Within ML-r2SCAN meta-GGA, Ge₃₁Se₂₈Si₂₂Te₁₉ glass (remark: a learned potential made the glass) is found to have a static dielectric constant of 15.0. Within ML-RPBE, a (0001)-oriented surface of Hf₃NbMn₈ (No. 156) is found to have an adsorption energy of N by RPBE of -1.95 eV. Co₇Al₆ (No. 139) was studied in ML-r2SCAN meta-GGA, where its estimated band gap equals 0.00 eV. Within ML-r2SCAN meta-GGA, a Bi contact to Cd₂SeTe(110) is found to have an interface energy of 0.47 J/m². SbP₃Se₉ (No. 9) was studied in ML-r2SCAN+rVV10, without spin-orbit coupling, where its mean electron effective mass equals 1.30 electron masses. Within ML-r2SCAN+rVV10 with HSE06 band edges, a LaB₆(111) (Pm3̄m) contact to LaTaO₄(100) (P2₁/c) (remark: this method failed a lab check) is found to have an electron barrier of 0.67 eV. Ca3TiO5 (R-3m) was studied in ML-HSE06 hybrid DFT, where its electronic permittivity equals 3.58. Within ML-r2SCAN meta-GGA, glassy Mo₆₉Pd₃₁ (remark: a learned potential made the glass; the modulus is about 15% above a fully relaxed glass's) is found to have a Young's modulus of 146 GPa. Within ML-r2SCAN meta-GGA, the (010) surface of IrPd2Ga2 (Cmmm) is found to have a work function of 4.69 eV. The (11-2) surface of SnGeS3 (C2/m) (from the bulk band edges) was studied in ML-HSE06 hybrid DFT, where its ionization potential equals 5.80 eV. MnBe₃AlB (No. 33) was studied in ML-r2SCAN meta-GGA, where its estimated band gap equals 0.00 eV. Li₃YFe₂O₆ (No. 162) was studied in ML-r2SCAN+rVV10, where its estimated band gap equals 1.54 eV. Within ML-HSE06 hybrid DFT, HfZrMo₂O₈ (No. 156) is found to have an estimated band gap of 1.91 eV. Within ML-r2SCAN+rVV10, La₅₃N₄₇ glass (mass density 2.800 g cm⁻³) (remark: a learned potential made the glass) is found to have a formation energy of -1.26 eV/atom. Within ML-r2SCAN on a learned potential's paths, gold vacancy hopping in face-centered cubic gold (path: the easiest) is found to have a migration barrier of 0.54 eV. Within ML-r2SCAN+rVV10, Al₅₂P₉Sb₃₉ glass (remark: a learned potential made the glass) is found to have a density of 4.65 g/cm³. Within ML-r2SCAN+rVV10, a TiAl(101) coating on YSi(111) (CrB type) (remark: this method failed a lab check) is found to have a work of separation of 2.50 J/m². Within ML-r2SCAN with HSE06 band edges, an iron-on-strontium substitution (FeSr) in Sr₂SiO₄ (strontium orthosilicate) (No. 14) (remark: further charges may be stable) is found to have a transition level above valence band (0/-1) of 4.44 eV. Within ML-HSE06 hybrid DFT, Pr3Re2O9 (P-1) (remark: without LO-TO splitting) is found to have a highest zone-center phonon frequency of 810 cm⁻¹. a film of amorphous Be₂Y₂O₅ on 4H-SiC was studied in ML-r2SCAN with hybrid band edges (remark: a learned potential made the glass; this method failed a lab check), where its electron barrier equals 0.83 eV. TlBaCuO₂ (No. 4) was studied in ML-r2SCAN+U, where its formation energy equals -1.54 eV per atom. Within ML-HSE06 + spin-orbit coupling, an In₀.₁₂₅Al₀.₈₇₅As₀.₂₅P₀.₇₅/GaAs heterostructure, coherently strained to (001)-oriented GaAs₀.₄₃₇₅P₀.₅₆₂₅ (remark: this method failed a lab check) is found to have an electron barrier from the first layer into the second of 0.31 eV. Within ML-r2SCAN+rVV10, SrH₂(001) (Pnma) on KH(100) (Fm3̄m) (remark: this method failed a lab check) is found to have a work of separation of 0.45 J/m². An oxygen self-interstitial (Oᵢ) in GaB₅OF₇ (No. 194) was studied in ML-r2SCAN+rVV10 with HSE06 band edges (remark: further charges may be stable), where its transition level above valence band (0/-1) equals 2.00 eV.